crystal  space group  method  electron effective mass [m₀]
AlTlGaAs$_3$  Cmc2$_1$  ML-r²SCAN, without spin-orbit coupling, over all directions  0.080